# Predictions of a model fitted to DFT for possibly hypothetical materials

Calculations on cubic CaIn3N4 in P-43m, cubic with ML-r2SCAN+rVV10 yield an incompressibility of 119 GPa.
With ML-r2SCAN+rVV10, we obtain for orthorhombic La2RhS in Cmcm, orthorhombic an incompressibility of 80 GPa.
Calculations on orthorhombic NaHf4Sc3O2 in Immm, orthorhombic with ML-r2SCAN+rVV10 yield an incompressibility of 90 GPa.
Calculations on monoclinic strontium tungsten oxide in C2/m, monoclinic with ML-r2SCAN+U yield an incompressibility of 51.4 GPa.
With ML-r2SCAN, we obtain for ScZrHg2B3 in Pmma an incompressibility of 126 GPa.
Calculations on orthorhombic ZnRhGe in Pnma, orthorhombic with ML-r2SCAN+rVV10 yield an incompressibility of 149 GPa.
Calculations on SrRuRhP2 in I-4m2 with ML-r2SCAN yield an incompressibility of 95 GPa.
Calculations on triclinic BaLa3Ti4O12 in P1, triclinic with ML-r2SCAN+U yield an incompressibility of 168 GPa.
With ML-r2SCAN, we obtain for trigonal Ni2AuTe3 in P-3m1, trigonal an incompressibility of 62 GPa.
With ML-r2SCAN, we obtain for tetragonal SmAl5Fe5ReMo in P4mm, tetragonal an incompressibility of 125 GPa.
Calculations on AuSn3Se2 in I4/mmm with ML-r2SCAN yield an incompressibility of 61 GPa.
Calculations on orthorhombic Co3Au2Sn2 in Ibca, orthorhombic with ML-r2SCAN yield an incompressibility of 122 GPa.
Calculations on triclinic TlNiAlBr6 in P-1, triclinic with ML-r2SCAN yield an incompressibility of 11.8 GPa.
With ML-r2SCAN, we obtain for orthorhombic Ba3La3Al2Zn2Co4 in Immm, orthorhombic an incompressibility of 32.5 GPa.
With ML-r2SCAN, we obtain for triclinic Dy2CoSiGe in P1, triclinic an incompressibility of 93 GPa.
With ML-r2SCAN, we obtain for tetragonal VZn2TePt12 in P4/mmm, tetragonal an incompressibility of 226 GPa.